Surrogate-model predictions

monoclinic HfO2, Na occupying one Hf site directly beside Ta occupying one Hf site by surrogate HSE06 → charge-neutral pair binding energy 4.07 eV